Within ML-r2SCAN meta-GGA, CdNa₂S₂ (010) (Ibam) is found to have an E_vac − E_VBM of 4.99 eV.
Within ML-r2SCAN meta-GGA, InNaK₂Sb₂ (010) (Ibam) is found to have an E_vac − E_VBM of 2.61 eV.